Estimates, from a fitted model

Columns: ML-estimated highest Γ-point phonon frequency [cm⁻¹]; ML-estimated room-temperature thermal conductivity [W/m·K]
MoPdO4 is 880, 6.1
CsCl2F is 480, 0.59